Neither calculated nor measured, every value below is a machine-learned model's estimate of what the named method would find. Some random noise has been added.

Within ML-estimated hybrid DFT (HSE06), the binding energy (positive if they attract) (between neutral defects) for the complex formed by an Au dopant on a Si site and a Sr dopant on a Ge site in zinc-blende Si0.5Ge0.5 (No. 216, an ordered alloy) comes to 1.72 eV.
In the ML-estimated DFT (r2SCAN) description of an interface holding H at a dose of 6.1e14 cm^-2 between CuAu(101) and TaN(110) (rock salt structure) (remark: not checked against measurements), the work of separation (relaxed separated slabs minus the joined interface, per unit area, with the impurity on its preferred side) is about 0.9 J/m^2.
The ML-estimated hybrid DFT (HSE06) data give the pairing energy (neutral defects, energy cost of separating the pair) for the (Fe_Zn + Nb_Zn) complex in cubic ZnTe as 1.4 eV.
We consider the Si–Ag complex (Si_Zn–Ag_i) in Se1 Zn1, for which the ML-estimated hybrid DFT (HSE06) pair binding energy (positive if bound) for neutral pair from neutral constituents is about 0.0 eV.
For the NiAl(110)/B-terminated ZrB₂(0001) (aluminium diboride structure) stack with F at an areal density of 11.5 nm^-2 between the layers (remark: this method has passed no lab check, and failed one on pairs that react), we find the ML-estimated r²SCAN+rVV10 relaxed separation work (lower of the values for leaving the impurity on the film or on the substrate) to be 1.5 J/m^2.
Question: For the As_{B}–Mo_{i} center in BN (F-43m), what is the complex binding energy (neutral defects, positive = bound) in ML-estimated hybrid DFT (HSE06)? Answer: 1.0 eV.
In ML-estimated r²SCAN+rVV10, the relaxed work of adhesion associated with NiAl(110) in contact with NiSi₂(110) (fluorite structure) across an interface containing 6.8e14 atoms/cm² of Cl (remark: this method has passed no lab check, and failed one on pairs that react) is about 0.5 J/m^2.
The value we adopt for the ML-estimated r²SCAN+rVV10 work of separation (relaxed, with the impurity staying on whichever surface gives the lower energy) of Nb(110) bonded to YB-terminated YB₂(112̄1) (aluminium diboride structure) with C at a dose of 5.2e14 cm^-2 in between (remark: this method has passed no lab check, and failed one on pairs that react) is 3.4 J/m^2.
